Cs3Sr2PaS6 (C2/m) by ML-r2SCAN+rVV10 → valence-band density-of-states effective mass 6.4 m_0
rhombohedral Pd19SnCrLi2 (R3m) by ML-r2SCAN → formation enthalpy with spin-orbit coupling -0.19 eV atom⁻¹
Sr4Ca2GdIr4O16 (P1) by ML-r2SCAN → transverse speed of sound 2.74 km/s
cubic AgGa2Sb (Fm-3m) by ML-r2SCAN → Θ_D 133 K
trigonal WSnMnO6 (P-31c) by ML-r2SCAN+U → F_vib(50 K) 68.3 meV atom⁻¹
rhombohedral Mn4CaO8 (R-3m) by ML-r2SCAN+U → largest spin magnetic moment in an atom-centered sphere 3.74 μB
orthorhombic PdNi2Sc2 (C2221) by ML-r2SCAN → density of states at the Fermi level with spin-orbit coupling 0.625 per eV per atom
Sn3Cr2O8 (C2) by ML-r2SCAN+U and HSE06 → maximum effective transverse piezoelectric stress constant of a clamped thin film 0.50 C/m²
monoclinic Mn3ScSi (Pm) by ML-r2SCAN → reflectance (λ = 633 nm) 52.4 %
monoclinic V2Ra3O8 (C2) by ML-GW (G₀W₀@r2SCAN) → estimated band gap with SOC 6.16 eV
monoclinic Al6ZnNa2O11 (C2/c) by ML-r2SCAN → amorphous limit of the lattice thermal conductivity 2.09 W/m·K
monoclinic ZnLu2O4 (C2/m) by ML-r2SCAN → highest phonon frequency ω_max 748 1/cm